# A fitted model's guesses for materials that may not exist (not simulated directly)

We ran ML-DFT (r2SCAN) on Rb6BaI8 (space group I4/mmm) (at 300 K) and found that its isotopically pure lattice thermal conductivity is 0.6 W/(m K). We ran ML-r²SCAN+rVV10 on Na2ZrSe3 (space group Pmmm) (at 300 K) and found that its isotopically pure lattice thermal conductivity is 1.9 W/(m K). We ran ML-r²SCAN+rVV10 on Ba2SbMnS5 (space group C2/m, monoclinic) (for T = 300 K) and found that its isotopically pure lattice thermal conductivity is 1.0 W/(m K). When MnGaAlTe4 (space group Pmn21, orthorhombic) is calculated with ML-DFT (r2SCAN), the mean lattice thermal conductivity with one isotope of each element at 300 K by the Boltzmann equation in r2SCAN is 4 W/(m K). We ran ML-DFT (r2SCAN) on Ba3CaZn2W2O12 (space group R3m, rhombohedral) and found that its mean lattice thermal conductivity with one isotope of each element at 300 K by the Boltzmann equation in r2SCAN is 2.2 W/(m K). When ordered Hg0.25Zn0.75S (space group P3m1, trigonal) (for T = 300 K) is calculated with ML-r²SCAN+rVV10, the isotopically pure lattice thermal conductivity is 4 W/(m K). We ran ML-DFT (r2SCAN) on Sr2CuFeO3Se (space group P4/nmm) (at 300 K) and found that its isotopically pure lattice thermal conductivity is 2.3 W/(m K). When Ba2YTaO6 (space group I4/m) (at 300 K) is calculated with ML-DFT (r2SCAN), the isotopically pure lattice thermal conductivity is 2.1 W/(m K). We ran ML-r²SCAN+rVV10 on MgBe8P6 (space group P2/c, monoclinic) (for T = 300 K) and found that its isotopically pure lattice thermal conductivity is 8 W/(m K). When Sr3Sn4Bi4TeO16 (space group R-3) (at 300 K) is calculated with ML-DFT (r2SCAN), the isotopically pure lattice thermal conductivity is 2.0 W/(m K). We ran ML-DFT (r2SCAN) on Ce2Si2S7 (space group P-1, triclinic) and found that its mean lattice thermal conductivity with one isotope of each element at 300 K by the Boltzmann equation in r2SCAN is 1.2 W/(m K). When Ce3MgAlS7 (space group P63, hexagonal) (for T = 300 K) is calculated with ML-DFT (r2SCAN), the isotopically pure lattice thermal conductivity is 1.9 W/(m K).